Compound & Space group & Case & Functional & Remark & Result \\
\hline
amorphous Ca0.8Si0.2O1.2 on Si & - & - & ML-r2SCAN with hybrid band edges & a learned potential made the glass; this method failed a lab check & electron barrier 1.6 eV \\
PbSe & Fm-3m, No. 225 & hydrogen interstitial (H_i) & an ML model of the study of a defect (r2SCAN+rVV10, against HSE06's band edges) & further charges may be stable & defect's formation energy in mid-gap, under the growth that favours it 1.7 eV \\
bilayer YCBr & - & - & ML-r2SCAN+rVV10 & this method failed a lab check & work of separation 0.23 J/m² \\
PbInTeI & Pmm2, No. 25 & - & ML-r2SCAN+rVV10 & - & estimated band gap 0.4 eV \\
LiInHf2O6 & P-1 & at 300 K & ML-r2SCAN & - & isotopically pure lattice thermal conductivity 6 W/(m K) \\
hexagonal AlN(11-20) covered by hexagonal Nb2AlC(0001) & - & - & ML-r2SCAN+rVV10 with HSE06 band edges & this method failed a lab check & electron barrier 2.3 eV \\
GaAs & P63mc & Ge on As's site & ML-r2SCAN with HSE06 band edges & further charges may be stable & transition level above valence band (0/-1) 0.0 eV \\
OsY deposited on amorphous HfO2 & - & - & ML-r2SCAN & a learned potential made the glass & unrelaxed work of separation 3.2 J/m² \\
Cs3Al3Te2S4 & C2/c, No. 15 & (11-1) slab & ML-r2SCAN & - & surface energy 0.2 J/m² \\
BaHf2Zr6P6O32 & R3c, No. 161 & T/K = 300 & ML-r2SCAN & - & isotopically pure lattice thermal conductivity 1.2 W/(m K) \\
ScNb3O6 & P-62m, No. 189 & - & ML-HSE06 & - & electronic permittivity 9 \\
Y6Ge3Bi3Se10 & P-3 & - & ML-r2SCAN+rVV10 & - & bulk modulus 47 GPa \\
Na2Ti4O9 & C2/m, No. 12 & oxygen vacancy (V_O) & ML-HSE06 & further charges may be stable & transition level above valence band (0/-1) 4.2 eV \\
Li4Ga3Si3O12Br & P-43n & (110) surface, from the bulk band edges & ML-r2SCAN & - & ionization potential 7.8 eV \\
hexagonal KLiSO4 & - & (31-40) slab & ML-RPBE & - & adsorption energy of H by RPBE 1.3 eV \\
interface of BiScO3 with SrSnO3, strained to LaScO3 (001) & - & - & an ML model of a dielectric-dependent hybrid + SOC & this method failed a lab check & hole barrier from the first layer into the second 1.4 eV \\
GaBiO3 & P2_1, No. 4 & - & ML-r2SCAN, quasi-harmonic to first order & - & mean linear thermal expansion at 300 K by r2SCAN 8 10⁻⁶/K \\
monoclinic BiSe2(10-1)/wurtzite-derived Zn2PN3(100) heterointerface & - & - & ML-r2SCAN+rVV10 with HSE06 band edges & - & valence offset (film less substrate) 0.8 eV \\
film of PdCu3 on InP(100) & - & - & ML-r2SCAN with HSE06 band edges & this method failed a lab check & electron barrier 0.4 eV \\
C2/m CoGe(100) on Fm-3m TbTe(100), fit 2 & - & - & ML-r2SCAN+rVV10 & this method failed a lab check & work of separation 1.8 J/m² \\
PtTe/single-layer PtSe2 junction & - & - & ML-r2SCAN+rVV10 with HSE06 band edges & this method failed a lab check & electron barrier 0.8 eV \\
interface of In0.625Al0.0625Ga0.3125As with GaAsP (18.75% P), strained to GaAs (001) & - & - & ML-HSE06 + SOC & this method failed a lab check & electron barrier from the first layer into the second 0.5 eV \\
Ba6Cd5Bi7O26 & Pmm2 & - & ML-r2SCAN & - & bulk modulus 121 GPa \\
WGaB & Cmcm, No. 63 & (100) slab & ML-r2SCAN & - & work function 4.4 eV \\